Learned estimates of DFT results for known or invented materials

In3RuO2F8 (Pc) was studied in ML-DFT-HSE06, where its estimated band-gap energy equals 2.29 eV.

the InGeTe (01-18) surface (R-3m) (from the bulk band edges) was studied in ML-r2SCAN+rVV10, where its IP equals 4.69 eV.

Within ML-HSE06 with spin–orbit coupling, an InxAl1−xAs (x = 0.5625)/InAs1−xPx (x = 0.5) heterostructure, pseudomorphic on InAs0.625P0.375(001) (remark: this method failed a lab check) is found to have a conduction band offset ΔEc (positive if lower in In0.5625Al0.4375As) of -0.33 eV.

the Mg3Re2Mo3W14N24 (011) surface (Pc) was studied in ML-DFT-r2SCAN, where its electron work function equals 4.61 eV.

Within ML-r2SCAN+rVV10 with HSE06 band edges, monolayer InSe on Ru(11-20) (remark: this method failed a lab check) is found to have an electron injection barrier of 1.03 eV.

bilayer ZrSiTe4 was studied in ML-r2SCAN+rVV10 (remark: this method failed a lab check), where its work of adhesion equals 0.338 J/m².

Within ML-DFT-HSE06, Sn on Bi's site in LaBi3Se6 (P21/m) (remark: further charges may be stable) is found to have a (0/+) CTL above the VBM of 0.57 eV.

Within an ML model of a dielectric-dependent hybrid with spin–orbit coupling, KTaO3/PbZrO3 on LaScO3(001) (remark: this method failed a lab check) is found to have a valence band offset ΔEv (positive if lower in PbZrO3) of -0.84 eV.

amorphous Si25Ge23Sb52 was studied in ML-r2SCAN+rVV10 (remark: a learned potential made the glass), where its Young's modulus (Y) equals 48.0 GPa.

Within ML-r2SCAN with HSE06's shift, a-Ta19.6Sr11.1Ge3O66.2 (remark: a learned potential made the glass; this method failed a lab check) is found to have an estimated Tauc gap of 5.00 eV.

Within ML-DFT-r2SCAN, KBiTi2O6 (Amm2) is found to have an estimated band-gap energy of 3.03 eV.

Within ML-DD-r2SCANH with spin-orbit coupling, Nb9O21(VO4) (I-4) is found to have an estimated band-gap energy of 3.98 eV.